Estimates, from a fitted model

compound | ML-estimated ionization energy [electronvolts]
CH₆NRuF₃: 7.15
CsAg2Sb: 3.04
SrCaGaGeN: 3.05
Ba0.99La0.01SnO3: 6.62
NiSbSe₃: 5.51
Co3H18C5I9O5: 5.95
Cs₂ZrSe₃: 3.96